film of Cu(111) on VB(111) by ML-r2SCAN+rVV10 (remark: this method failed a lab check) => ideal work of separation 3.76 J/m2
Sr5BiZn6 (P-1, No. 2) by ML-r²SCAN => intraband plasma frequency 2.46 eV
Li7SbO6 (R3, No. 146) by ML-r²SCAN (remark: without LO-TO splitting) => highest optical phonon frequency at Γ 698 cm^-1
SrSn2O5 (C2, No. 5) by ML-r²SCAN => high-frequency relative permittivity 3.83
NaPdF3 (Pnma, No. 62), (001) facet by ML-r²SCAN => ionization potential (IP) 5.98 eV
1L-HfS2 on a TiSe2 electrode by ML-r2SCAN+rVV10 => unrelaxed work of adhesion 0.26 J/m2
LaCoSi (P21/c) by ML-r²SCAN => predicted band-gap energy 0.00 eV
c-BN(110) with a CrP2 overlayer by ML-r2SCAN with HSE06 band edges (remark: this method failed a lab check) => n-type SBH 3.06 eV
Ir (Fm-3m, No. 225), dilute limit of La doping by ML-r²SCAN => solution energy relative to the elemental solute 1.77 eV
I4/mcm Zr2Ni(101) on R-3m Ba3V2O8(0001) by ML-r2SCAN+rVV10 (remark: this method failed a lab check) => ideal work of separation 1.29 J/m2
amorphous Nb56Y32Si12 oxide by ML-r²SCAN (remark: a learned potential made the glass) => formation energy per atom (ΔEf) -3.01 eV per atom
Y6SnAs2Se7 (Cm), As on Se's site by ML-DD-RSH-CAM (remark: further charges may be stable) => (0/-) CTL above the VBM 0.01 eV
ZnPdF6(0001)/Ti(10-11) interface, coincidence cell 4 by ML-r2SCAN+rVV10 (remark: this method failed a lab check) => ideal work of separation 6.80 J/m2
Bi4Po3Se3 (Cm), (021) surface by ML-r2SCAN+rVV10 => ionization potential (IP) 4.97 eV
bilayer TiTe5 by ML-r2SCAN+rVV10 (remark: this method failed a lab check) => W_sep 0.291 J/m2
SrMgCr2Cu3O14 (P-1, No. 2) by ML-r²SCAN => ΔEf -1.49 eV per atom
amorphous S60Sc20Al20 oxynitride with 20% N by ML-r²SCAN (remark: a learned potential made the glass) => formation energy per atom (ΔEf) -2.31 eV per atom
amorphous La72Te11Y9Si8 oxide by ML-r2SCAN+rVV10 (remark: a learned potential made the glass) => volumetric mass density 5.89 g/cm^3
melt-quenched amorphous Ga0.1Si0.23Se0.03S0.64 by ML-HSE (remark: a learned potential made the glass) => predicted electronic gap not counting tail states 3.20 eV
BaMgZn2Ga (Imm2, No. 44) by ML-r²SCAN => ΔEf -0.28 eV per atom
CaHf3CuNi3Si4 (Cmcm, No. 63), (021) facet by ML-r²SCAN => E_surf 1.85 J/m2
Y10Fe5C3N2 (C2/m, No. 12) by ML-GGA-PBEsol => ρ(300 K) 144 micro-ohm cm
cubic GaN(110)/LaScO3(100) interface by ML-r2SCAN+rVV10 with HSE06 band edges => valence band offset (film relative to the substrate) 1.48 eV
amorphous Hf82N18 oxide by ML-r2SCAN+rVV10 (remark: a learned potential made the glass) => formation energy per atom (E_form) -3.46 eV per atom